Approximate values from a learned model

[ML-HSE06] orthorhombic MgGeO3 in Pnma, neutral O vacancy defect (Vac_O), O-rich: energy of formation = 5.1 eV
[ML-r2SCAN+rVV10] monoclinic LaSbS3 in P21/m, neutral La vacancy defect (Vac_La), La-rich: energy of formation = 7.8 eV